Machine-learning estimates for materials that may not exist (not first-principles results):

Calculations on the In₀.₇₅Al₀.₂₅As₀.₈₇₅Sb₀.₁₂₅/Ga₀.₃₁₂₅In₀.₆₈₇₅P heterojunction, coherently strained to (001)-oriented InP with ML-HSE06 with spin–orbit coupling (remark: this method failed a lab check) yield an electron barrier from the first layer into the second of 0.20 eV.